Neural-network predictions for materials that may not exist.

With ML-r2SCAN+rVV10, we obtain for the ZrSiSe(001)/trigonal La₂O₃(011̄1) interface, fit 3 (remark: this method failed a lab check) a W_sep of 0.46 J m⁻².
Calculations on monoclinic Cu1 P1 Ta2(001) (space group P2₁/m, monoclinic) with ML-r²SCAN yield a surface energy γ of 2.40 J m⁻².
Calculations on orthorhombic Ta3 Ti1 (space group Immm, orthorhombic) with ML-r²SCAN yield an intrinsic resistivity at 300 K of 43.8 micro-ohm cm.
With ML-r²SCAN, we obtain for triclinic K2 S9 Si4(011) (space group P1̄, triclinic) a surface energy γ of 0.13 J m⁻².
Calculations on Zr in the Ir matrix (T = 600 K) with ML-r²SCAN yield a GB segregation free energy of -0.77 eV.
With ML-r2SCAN with HSE06's shift, we obtain for glassy Ge₂₀Se₅₅Te₂₅ (remark: a learned potential made the glass; this method failed a lab check) a predicted Tauc bandgap E_g of 1.23 eV.
Calculations on La6Au2S (space group P21/c) with ML-r²SCAN yield an intraband plasma frequency of 1.62 eV.
Calculations on P4/mbm Mo3B2(201) on R-3m RbNdS2(10-14), fit 2 with ML-r2SCAN+rVV10 (remark: this method failed a lab check) yield a W_sep of 1.28 J m⁻².
Calculations on amorphous Ta51La49 oxide with ML-r2SCAN with HSE06's shift (remark: a learned potential made the glass; this method failed a lab check) yield a predicted Tauc bandgap E_g of 5.08 eV.
Calculations on glassy Ge₄₀S₁₁Se₄₉ with ML-r2SCAN+D3 (remark: a learned potential made the glass) yield a predicted E_g (without band tails) of 1.66 eV.
Calculations on glassy Ge₁₃S₆₃Si₂₄ with ML-r2SCAN+rVV10 (remark: a learned potential made the glass) yield a volumetric mass density of 2.24 g/cm³.
With ML-r2SCAN+rVV10 with HSE06 band edges, we obtain for cubic CsPbBr₃(100)/BaZnF₄(010) a VBO (CsPbBr₃ − BaZnF₄) of 4.33 eV.